Surrogate-model predictions (not calculations):

ML-r²SCAN gives a neutral O vacancy in CdMnO₃ (R-3, rhombohedral) (O-rich) a formation enthalpy of 3.39 eV.

ML-r²SCAN predicts that a neutral Ba vacancy in BaMg9Ga3 (C2/m) (Ba-rich) has a formation enthalpy of 2.59 eV.

ML-r2SCAN+rVV10 gives a SrWO₄ (001) [I4₁/a]/Ge₂As₂Te₅ (0001) [P-3m1] stack (remark: this method failed a lab check) a work of interfacial separation of 0.30 J/m2.

ML-r2SCAN+rVV10 with HSE06 band edges predicts that a ThGe (100) [Fm-3m]/LaCuO₂ (01-12) [R-3m] stack (remark: this method failed a lab check) has an electron injection barrier of 1.17 eV.